Rough figures, taken from calculations and perturbed at random

approximate HSE06 predicts that P in interstitial configuration in the +5 charge state in La2O3 (space group P-3m1) (hexagonal) (remark: The lowest form's or the saddle's largest moves, in the smaller cell and then in HSE06, add up to over 0.8 Å, so HSE06's value is less sure) has a long-range migration barrier (within the (0 0 1) plane) of 2.64 eV.

approximate HSE06 predicts that Co atom at an interstitial site in the +1 charge state in HfSiO4 (space group I41/amd) (zircon-type, unpaired electrons: 2) (remark: By the program's test, r2SCAN's top is a crossing of two electronic states, and not a smooth saddle) has a migration barrier (along [0 0 1]) of 0.88 eV.

approximate HSE06 gives mobile interstitial As, q = -1 in ZrSiO4 (space group I41/amd) (zircon-type) a hopping barrier for long-range diffusion (along [0 0 1]) of 0.36 eV.

approximate r2SCAN predicts that Re migration by the vacancy mechanism in Ir (space group Fm-3m) (fcc, on Ir's site, paired with a vacancy of Ir) has a rate-limiting migration barrier (in all three dimensions) of 3.32 eV.

approximate HSE06 gives Bi migration by the vacancy mechanism in Ge (space group Fd-3m) (diamond-cubic, on Ge's site, paired with a vacancy of Ge, charge -2, unpaired electrons: 1) (remark: At the lowest form or the saddle a carrier is only weakly bound, and spreads over much of the supercell; The program warned of excitonic_instability at the lowest form or on the highest hop, so an electronic state may not be the lowest) a migration barrier (in all three dimensions) of 1.26 eV.

approximate r2SCAN gives Na substituting Zn and migrating via a Zn vacancy [-3] in ZnSe (zinc-blende) (remark: The guest and the vacancy have formal charges of one sign, so they may repel, and be kept together only by the definition; In r2SCAN a form with the empty site further from the guest, or the host further rearranged, lies up to 0.2 eV below the lowest compact form; The r2SCAN search in 128 sites also met a path whose top is at only about 1.0 eV) a migration energy (in all three dimensions) of 0.8 eV.

approximate r2SCAN predicts that diffusing F interstitials [-1] in cuprite Cu2O (remark: The lowest form's or the saddle's largest moves, in the smaller cell and then in HSE06, add up to over 0.8 Å, so HSE06's value is less sure) has a migration barrier (in all three dimensions) of 0.26 eV.

approximate r2SCAN gives W_Hf + V_Hf complex in charge state -2 in HfO2 (polar orthorhombic) a diffusion barrier (along [1 0 0]) of 2.9 eV.

approximate r2SCAN gives migration of interstitial nitrogen in GeO2 (space group P3121) (α-quartz, charge -1) an activation energy for migration (in all three dimensions) of 1.7 eV.

approximate r2SCAN predicts that the 0 state of P(i) in bulk 2H-WSe2 (unpaired electrons: 1) has a migration energy (within the (0 0 1) plane) of 1.83 eV.

approximate HSE06 gives Mg_Al–V_Al pair carrying total charge -4 in Al2O3 (corundum) (remark: 1 of the search's elastic bands or relaxations gave no result, which could hide a lower path; The guest and the vacancy have formal charges of one sign, so they may repel, and be kept together only by the definition) an energy barrier for diffusion (excluding formation) (within the (0 0 1) plane) of 2.97 eV.

approximate HSE06 predicts that the +1 state of interstitial N atoms in 3C-SiC (unpaired electrons: 2) (remark: If the spin changes on the way, to 0 unpaired electrons, the barrier in r2SCAN could be as low as 1.42 eV; If the spin changes on the way, to 0 unpaired electrons, the barrier in HSE06 could be as low as 1.19 eV) has a long-range migration barrier (in all three dimensions) of 2.75 eV.

approximate r2SCAN predicts that Zn_Cu + V_Cu complex in Cu (space group Fm-3m) (fcc) has a migration barrier (in all three dimensions) of 0.75 eV.

approximate r2SCAN predicts that interstitial Sn, q = +2 in ZnS (zinc-blende) (remark: In r2SCAN a form with the displaced host atom further from the guest, or the host further rearranged, lies up to 0.2 eV below the lowest compact form) has a kinetic barrier to long-range diffusion (in all three dimensions) of 0.07 eV.

approximate r2SCAN predicts that the 0 state of Pt interstitial in GaN (space group P63mc) (wurtzite) has a migration enthalpy (within the (0 0 1) plane) of 1.42 eV.

approximate r2SCAN gives the interstitial Na atom [+1] in MoS2 (bulk 2H) (remark: r2SCAN's barrier changed by -0.16 eV from the smaller supercell to the larger, so it may not be converged in the cell's size) a long-range migration barrier (within the (0 0 1) plane) of 1.14 eV.

approximate HSE06 gives Ru atom at an interstitial site in charge state 0 in WS2 (space group P63/mmc) (bulk 2H, unpaired electrons: 2) an activation energy for migration (within the (0 0 1) plane) of 1.38 eV.

approximate HSE06 predicts that the interstitial Cu atom [+1] in GaSb (zinc-blende) has a diffusion barrier (in all three dimensions) of 0.14 eV.

approximate HSE06 predicts that mobile interstitial H in the +1 charge state in anatase TiO2 has an activation energy for migration (within the (0 0 1) plane) of 0.05 eV.

approximate r2SCAN gives H migration by the interstitial mechanism in Mo (space group Im-3m) (bcc) a migration enthalpy (in all three dimensions) of 0.1 eV.

approximate r2SCAN gives vacancy-mediated In diffusion in TiC (space group Fm-3m) (rock-salt, on Ti's site, paired with a vacancy of Ti) (remark: The search reached its limit of time before it had tried every likely hop, so a lower path is likelier than usual; The C atoms round a vacancy of Ti can bond to each other in many ways, of which a search meets only some) a diffusion barrier (in all three dimensions) of 5.86 eV.

approximate r2SCAN gives the interstitial H atom, q = -1 in tetragonal ZrO2 a migration barrier (in all three dimensions) of 1.03 eV.

approximate HSE06 predicts that P migration by the interstitial mechanism in BN (space group P63/mmc) (hexagonal, charge +1, unpaired electrons: 2) has a migration energy (within the (0 0 1) plane) of 0.44 eV.

approximate r2SCAN gives H migration by the interstitial mechanism in SiGe (space group F-43m) (ordered zinc-blende, charge +1) a rate-limiting migration barrier (in all three dimensions) of 0.79 eV.